Estimated by a model fitted to DFT

{"compound": "sinoite (Si2N2O)", "system": "niobium at a silicon site paired with a hydrogen atom at an interstitial site", "method": "estimated HSE06", "remark": "shallow levels aren't counted", "transition level above valence band (+2/+1) [eV]": 2.38}
{"compound": "HfZrO4", "space_group": "Pc", "system": "Zn on Hf's site next to a vacancy of Zr, an ordered alloy", "method": "surrogate HSE06", "remark": "shallow levels aren't counted", "transition level above valence band (-3/-4) [eV]": 2.13}
{"compound": "wurtzite GaN", "system": "Re on the Ga site paired with a V_N vacancy", "method": "estimated HSE06", "remark": "shallow levels aren't counted", "0/-1 level relative to the VBM [eV]": 2.76}
{"compound": "monoclinic HfO2", "system": "I replacing an O atom paired with Zr at a Hf site", "method": "ML-predicted HSE06", "remark": "shallow levels aren't counted", "+5/+3 level relative to the VBM [eV]": 0.45}
{"compound": "diamond cubic Si", "system": "nearest-neighbour configuration of the Ni interstitial and one Cr atom in an interstitial position", "method": "surrogate HSE06", "remark": "shallow levels aren't counted", "transition level above valence band (+1/0) [eV]": 1.06}
{"compound": "4H-SiC", "system": "nearest-neighbour pair of a single Ag atom replacing C and N substituting for C", "method": "estimated HSE06", "remark": "shallow levels aren't counted", "-1/-2 level, VBM-referenced [eV]": 2.29}
{"compound": "bulk 2H-MoS2", "system": "1NN complex of the Si_Mo substitutional defect with a single Sc atom replacing Mo", "method": "ML-predicted HSE06", "remark": "shallow levels aren't counted", "transition level for -1/-2 relative to the VBM [eV]": 0.56}
{"compound": "ceria (CeO2)", "space_group": "Fm-3m", "system": "Ba_Ce-Co_i complex", "method": "surrogate HSE06", "remark": "shallow levels aren't counted", "thermodynamic charge transition level (+3/+2) from the valence band [eV]": 0.48}
{"compound": "h-BN", "space_group": "P63/mmc", "system": "C on the N site paired with Mg replacing a B atom", "method": "estimated HSE06", "remark": "shallow levels aren't counted", "position of the 0/-1 level above the VBM [eV]": 2.9}
{"compound": "tetragonal SnO", "system": "nearest-neighbor pair of substitutional N on the O sublattice and a N_O substitution", "method": "surrogate HSE06", "remark": "shallow levels aren't counted", "E(0/-1) − E_VBM [eV]": 0.35}
{"compound": "bixbyite In2O3", "space_group": "Ia-3", "system": "Na replacing an In atom beside substitutional C on the O sublattice", "method": "surrogate HSE06", "remark": "shallow levels aren't counted", "+4/+2 ionization level above the VBM [eV]": 1.85}
{"compound": "2H-WSe2", "system": "Li_i interstitial beside chlorine replacing a selenium atom", "method": "surrogate HSE06", "remark": "shallow levels aren't counted", "ε(+1/0) referenced to the valence band edge [eV]": 1.32}
{"compound": "monoclinic ZrO2", "space_group": "P21/c", "system": "calcium on the zirconium site next to a tungsten atom occupying a zirconium site", "method": "surrogate HSE06", "remark": "shallow levels aren't counted", "location of ε(+3/+2) above the valence band edge [eV]": 0.21}
{"compound": "zinc-blende GaSb", "space_group": "F-43m", "system": "Br_Sb-W_Ga pair", "method": "ML-estimated HSE06", "remark": "shallow levels aren't counted", "transition level for 0/-1 relative to the VBM [eV]": 0.73}
{"compound": "ZrSiO4", "space_group": "I41/amd", "system": "Mg atom occupying a Si site next to an Y atom occupying a Zr site", "method": "ML-HSE06", "remark": "shallow levels aren't counted", "E(-1/-2) − E_VBM [eV]": 1.92}
{"compound": "monoclinic Ga2O3", "system": "Zn_Ga substitutional defect and an extra Fe atom between lattice sites side by side", "method": "ML-predicted HSE06", "remark": "shallow levels aren't counted", "ε(+2/+1) referenced to the valence band edge [eV]": 0.34}